Estimated by a model fitted to DFT

film of TiSi(001) [Pnma] on PdS(101) [P42/m] / ML-estimated r2SCAN+rVV10 (remark: this method failed a lab check: work of separation) / work of separation 2.2 J/m²
film of Ti5Al2C3(0001) [R-3m] on WB(001) [I41/amd] / ML-estimated r2SCAN+rVV10 / work of separation 5.3 J/m²
film of YAg(111) [Pm-3m] on BiTi8O7(010) [Cmmm] / ML-estimated r2SCAN+rVV10 / work of separation 1.9 J/m²
film of Lu2WO6(100) [P2/c] on Ga2O3(01-12) [R-3c] / ML-estimated r2SCAN+rVV10 / work of separation 1.5 J/m²